Estimates from a network trained on simulations for materials that may not exist (not simulated directly):

Calculations on Sr2Zn4(CsH2)3F9 (001) (P21) with ML-r²SCAN yield a surface energy of 0.24 J/m2.